Estimates for ideal, clean interfaces

formula; method; remark; result
rhombohedral Ga7Te10 (01-12)/tetragonal ZrO2 (100) junction; ML-predicted r2SCAN+rVV10; -; work of separation per unit area 0.7 J/m2
cubic PtAl (100)/cubic KI (100) junction; ML-predicted r2SCAN+rVV10; this method failed a lab check: work of separation; work of separation per unit area 0.61 J/m2
Zr (0001)/N-terminated ε-TaN-structured TaN (11−21); ML-predicted r2SCAN+rVV10; this method has passed no lab check, and failed one on pairs that react; interface separation energy 4.46 J/m2
cubic SrTiO3 (110)/cubic AgI (110) junction; ML-predicted r2SCAN+rVV10; -; work of separation per unit area 0.38 J/m2
tetragonal Pt2Si (100)/tetragonal AlGaAs2 (100) [zincblende (110)] junction; ML-predicted r2SCAN+rVV10; this method failed a lab check: work of separation; work of separation per unit area 1.96 J/m2
P4/nmm TmOI(001) on Pnnm FeP2(101); ML-predicted r2SCAN+rVV10; -; work of separation per unit area 0.63 J/m2
Pt (111)/ScPO4 (100); ML-predicted r2SCAN+rVV10; this method failed a lab check: a work of adhesion's change between two substrates; interface separation energy 0.71 J/m2
orthorhombic ThS2 (001)/cubic PbS (100) junction; ML-predicted r2SCAN+rVV10; -; work of separation per unit area 0.71 J/m2